Machine-learning estimates, not calculations

According to ML-estimated HSE06 hybrid DFT, a complex of fluorine replacing oxygen and iodine replacing oxygen (FO–IO) in polar orthorhombic HfO2 in Pca21, #29 has a binding energy (positive if they attract) (F_O(+1) + I_O(-1) → F_O–I_O(0)) of 0.64 eV.